Surrogate-model predictions

P21/c Pd7Se2(10-1) on Fm-3m SrO(100) | estimated r2SCAN+rVV10 (remark: this method failed a lab check: work of separation) | interfacial work of separation 1.1 J m-2
PtCoO₂(0001) covered by LaCd(111) | estimated r2SCAN+rVV10 | interfacial work of separation 4.7 J m-2